Estimated by a model fitted to DFT

Within ML-estimated r2SCAN+rVV10, PdCu3 (111) (Pm-3m) on top of Mo (110) (Im-3m) is found to have a work of separation (WoS) of 4.13 J/m^2.
Within ML-estimated r2SCAN+rVV10, Pm-3m BaSnO3(100) on Cmce LaOS(111) is found to have a work of separation (WoS) of 1.67 J/m^2.